Learned estimates of DFT results

With ML-r2SCAN+U, we obtain for a (130) slab of ScSbO3 (space group Cmc2_1) a valence band maximum below the vacuum level of 5.52 eV.
With ML-HSE06, we obtain for H in an interstitial position in VMg2N3 (space group Cmc2_1) (remark: further charges may be stable) a (+1/0) level relative to the valence band maximum of 2.20 eV.
With ML-r2SCAN+rVV10, we obtain for Ca4P2S (space group C2) an incompressibility of 50.0 GPa.
With ML-HSE06+SOC, we obtain for the interface of CdSe with CdMgSe (Cd content 56.25%) on a (110) InP substrate (remark: this method failed a lab check) an Ev(first layer) - Ev(second layer) of 0.39 eV.